Neural-network predictions (not simulated directly)

[ML-HSE06 with spin-orbit coupling where it matters, over all directions] LaSbO4 in P2/m, #10: CBM effective mass = 0.5 m0
[ML-r2SCAN meta-GGA] La2Ta2Hf in P4/mbm, #127, (001) surface plane: surface energy σ = 0.9 J m⁻²
[ML-r2SCAN+U and HSE06] SrCaFe(PO4)2 in P-1: high-frequency dielectric constant = 2.8
[ML-r2SCAN+U] Sr4Fe3AuO12 in Im-3m: compression modulus = 154 GPa
[ML-GGA-PBEsol] V8GaP4 in Pnma: room-temperature resistivity = 119 μΩ-cm
[ML-r2SCAN+rVV10] non-crystalline Zn0.56La0.18Si0.17Ge0.09O1.35 (remark: a learned potential made the glass): density (d) = 5.1 g/cm³
[ML-r2SCAN meta-GGA] CuSO4 in P21/m, #11, (001) surface plane, from the bulk band edges: ionisation energy = 8.0 eV
[ML-r2SCAN with HSE06 band edges] MgAs2 in I4122, S on As's site (remark: further charges may be stable): E(0/−1) - E_VBM = 1.3 eV
[ML-r2SCAN meta-GGA] AlInV4C2 in P-6m2, #187: modulus of elasticity in shear = 124 GPa
[ML-r2SCAN+rVV10] Ir(111) on YTaO4(−111) (M′-fergusonite structure) (remark: this method failed a lab check): separation work = 1.2 J m⁻²
[ML-r2SCAN meta-GGA] non-crystalline Ge0.31Se0.11S0.58 (remark: a learned potential made the glass): static dielectric constant = 6.0
[ML-HSE06 hybrid DFT] Hf4Sr7O15 in I4/mmm, #139: predicted energy gap = 5.1 eV